BaGeSe3 [C2/m]; ML-r2SCAN; bulk elastic modulus 28.9 GPa
Fe3GaSn4 [Pmmm]; ML-r2SCAN; bulk elastic modulus 78 GPa
LiGaNi2Te4 [Pbca]; ML-r2SCAN+rVV10; bulk elastic modulus 39.3 GPa
C16H12N2O5Pb [C2/c]; ML-r2SCAN+rVV10; bulk elastic modulus 18.8 GPa
KRaBiO4 [R-3m]; ML-r2SCAN; bulk elastic modulus 60 GPa
Y2Se2S [P-1]; ML-r2SCAN; bulk elastic modulus 53 GPa
La5Ga3 [P4/ncc]; ML-r2SCAN+rVV10; bulk elastic modulus 44.0 GPa
KAgS3 [C2/c]; ML-r2SCAN+rVV10; bulk elastic modulus 22.3 GPa
Y3Ti3SiO12 [Pm]; ML-r2SCAN+U+rVV10; bulk elastic modulus 166 GPa
SrCu3Zn5 [Pnma]; ML-r2SCAN; bulk elastic modulus 80 GPa
Pr2AlGe4 [Pnma]; ML-r2SCAN; bulk elastic modulus 73 GPa
MnNb3S6 [C2/m]; ML-r2SCAN; bulk elastic modulus 72 GPa